At the ML-r²SCAN+U level, BaLa2S4 (Pnma) (absolute temperature 300 K) shows an isotopically pure lattice thermal conductivity of 1.83 W/(m K). At the ML-r²SCAN+rVV10 level, GeAs4Te7 (P-3m1) (at 300 K) shows an isotopically pure lattice thermal conductivity of 1.24 W/(m K). According to ML-DFT (r2SCAN), La2SnO5 (Pbam) (temperature: 300) has an average lattice thermal conductivity κL at 300 K without isotope scattering (Boltzmann transport equation, r2SCAN) of 4.1 W/(m K). According to ML-DFT (r2SCAN), Mg5TeSe4 (I-4) (temperature: 300) has an average lattice thermal conductivity κL at 300 K without isotope scattering (Boltzmann transport equation, r2SCAN) of 12.9 W/(m K). At the ML-r²SCAN+rVV10 level, Ag2MgSiSe4 (P1) shows an average lattice thermal conductivity κL at 300 K without isotope scattering (Boltzmann transport equation, r2SCAN) of 0.45 W/(m K). According to ML-DFT (r2SCAN), Ag3PS4 (Pmn21) has an average lattice thermal conductivity κL at 300 K without isotope scattering (Boltzmann transport equation, r2SCAN) of 0.41 W/(m K). At the ML-DFT (r2SCAN) level, Si4BC4P (R3m) (absolute temperature 300 K) shows an isotopically pure lattice thermal conductivity of 300 W/(m K). At the ML-r²SCAN+rVV10 level, SnIrS (P21/c) (temperature: 300) shows an average lattice thermal conductivity κL at 300 K without isotope scattering (Boltzmann transport equation, r2SCAN) of 17.0 W/(m K). According to ML-r²SCAN+rVV10, BeZnGaAgTe4 (C2) (temperature: 300) has an average lattice thermal conductivity κL at 300 K without isotope scattering (Boltzmann transport equation, r2SCAN) of 4.5 W/(m K). According to ML-r²SCAN+rVV10, EuZrSe3 (P21/c) (at 300 K) has an isotopically pure lattice thermal conductivity of 1.28 W/(m K). At the ML-r²SCAN+U level, Cu4GeO6 (C222) (absolute temperature 300 K) shows an isotopically pure lattice thermal conductivity of 8.0 W/(m K). According to ML-DFT (r2SCAN), Ca3Br5Cl (Cmmm) has an average lattice thermal conductivity κL at 300 K without isotope scattering (Boltzmann transport equation, r2SCAN) of 1.25 W/(m K). According to ML-DFT (r2SCAN), KPdTeF7 (Pnna) (at 300 K) has an isotopically pure lattice thermal conductivity of 0.64 W/(m K). At the ML-DFT (r2SCAN) level, ZnSnTe2 (I-42d) (temperature: 300) shows an average lattice thermal conductivity κL at 300 K without isotope scattering (Boltzmann transport equation, r2SCAN) of 2.16 W/(m K). According to ML-DFT (r2SCAN), BiGaSO6 (P-31c) (at 300 K) has an isotopically pure lattice thermal conductivity of 4.2 W/(m K). At the ML-DFT (r2SCAN) level, YRhGdO6 (P-31c) (absolute temperature 300 K) shows an isotopically pure lattice thermal conductivity of 5.1 W/(m K). At the ML-DFT (r2SCAN) level, Cd2SeTe (R3m) shows an average lattice thermal conductivity κL at 300 K without isotope scattering (Boltzmann transport equation, r2SCAN) of 4.2 W/(m K). At the ML-r²SCAN+rVV10 level, Ba9Sr9As13P (P1) (absolute temperature 300 K) shows an isotopically pure lattice thermal conductivity of 0.98 W/(m K). According to ML-DFT (r2SCAN), Sr2NiO2Cl (R-3m) (absolute temperature 300 K) has an isotopically pure lattice thermal conductivity of 4.9 W/(m K). At the ML-DFT (r2SCAN) level, BaCd3Ga4Hg2Se12 (P1) (absolute temperature 300 K) shows an isotopically pure lattice thermal conductivity of 0.58 W/(m K). At the ML-r²SCAN+rVV10 level, RaBe2Sb2 (Pnma) (temperature: 300) shows an average lattice thermal conductivity κL at 300 K without isotope scattering (Boltzmann transport equation, r2SCAN) of 4.5 W/(m K). At the ML-DFT (r2SCAN) level, HgMgF4 (C2/c) (absolute temperature 300 K) shows an isotopically pure lattice thermal conductivity of 2.66 W/(m K). At the ML-r²SCAN+rVV10 level, SrSnAs2 (I-42d) (absolute temperature 300 K) shows an isotopically pure lattice thermal conductivity of 0.66 W/(m K). According to ML-DFT (r2SCAN), Ba2CeHfS6 (P21/c) (temperature: 300) has an average lattice thermal conductivity κL at 300 K without isotope scattering (Boltzmann transport equation, r2SCAN) of 1.38 W/(m K). At the ML-DFT (r2SCAN) level, HfWO4(TeO3) (P21/c) (absolute temperature 300 K) shows an isotopically pure lattice thermal conductivity of 2.16 W/(m K). According to ML-r²SCAN+rVV10, Sr3BiO3Cl3 (Pnma) (absolute temperature 300 K) has an isotopically pure lattice thermal conductivity of 1.10 W/(m K). At the ML-r²SCAN+rVV10 level, K12Y12SnGe3S32 (P21) (at 300 K) shows an isotopically pure lattice thermal conductivity of 0.92 W/(m K). At the ML-DFT (r2SCAN) level, Cu2ZnSiSe4 (Pmn21) shows an average lattice thermal conductivity κL at 300 K without isotope scattering (Boltzmann transport equation, r2SCAN) of 4.9 W/(m K). At the ML-r²SCAN+rVV10 level, GdSI (Pnma) (absolute temperature 300 K) shows an isotopically pure lattice thermal conductivity of 1.66 W/(m K). According to ML-r²SCAN+rVV10, LiBiTeO (P21) has an average lattice thermal conductivity κL at 300 K without isotope scattering (Boltzmann transport equation, r2SCAN) of 1.42 W/(m K). At the ML-r²SCAN+rVV10 level, RbAg3Sn4Ge3Si3As12 (P1) shows an average lattice thermal conductivity κL at 300 K without isotope scattering (Boltzmann transport equation, r2SCAN) of 0.83 W/(m K). At the ML-DFT (r2SCAN) level, LiCuAl2Te4 (I-4) shows an average lattice thermal conductivity κL at 300 K without isotope scattering (Boltzmann transport equation, r2SCAN) of 7.9 W/(m K).